Estimates, from a fitted model

ML-estimated high-frequency dielectric constant:
ZrBr4 (zirconium(IV) bromide) (I4_1/amd, No. 141): 3.82
Be2EuSb2: 11.7
BiCl4O10Tm: 3.37
Cl15K3Na6Rh2: 2.71
F4O4: 2.64
Mg2Cu(IO)2: 4.37
CuF2O2Sr2: 4.04
Pr2Ti2O7 (praseodymium dititanate): 5.0
Cr2MgTe4: 9.9
Sr2Mg2Co12O22: 5.7
Al0.12Ga0.38In0.5P0.4As0.6: 9.9
ClPSr2: 4.76
Ge4I2Ni3O10: 3.71
NdO3Sm: 4.30
Cl11Cu3NiRb3: 3.21
As8Na11: 7.7
As2CdS4 (Fd-3m, No. 227): 7.1
BrClLiNa: 2.68
AsCl12I3Pd3: 4.64
Zn(NO3)2 (zinc(II) nitrate): 2.63
ordered Rb0.5Li0.5Cl: 2.41
FO2Sc: 3.08
ClMg (F-43m, No. 216): 4.15
Mg2Sn0.9Ge0.1: 16.4